Estimates, from a fitted model

Columns: ML-estimated energy gap [eV]; ML-estimated thermal conductivity k [W/m·K]
SrSe₀.₉₂Te₀.₀₈ is 3.74, 4.36
K0.02Na0.98TaVO5 is 1.55, 2.08
WMoLuNaS₆ is 1.07, 2.59
Cs₁.₆K₀.₄ZnF₄ is 7.66, 1.00
Eu₂.₂₅Ca₀.₇₅In₂P₄ is 0.57, 2.20
Ti0.94Ta0.06O2 is 3.33, 5.1
Al₀.₆₄In₀.₁₃Ga₀.₂₁₆₂B₀.₀₁₃₈N is 4.17, 10.4
Cs2RbYbCl6 is 3.88, 0.86
LiAlGe0.6Si0.4 (F-43m) is 0.80, 8.5
FeSe₀.₉₃S₀.₀₇ is 0.78, 3.47
Ge2Sb1.21Yb0.79Te4Se is 0.49, 0.55
Pt₀.₆C₃₂.₄H₂₀ is 1.71, 5.7
SbNi₂AlO₆ is 3.28, 7.4
CsMnI₃O₆ is 2.60, 0.95
Gd1.96Eu0.04O2S is 4.60, 5.0
In0.86Ni0.14TaO4 is 4.40, 4.28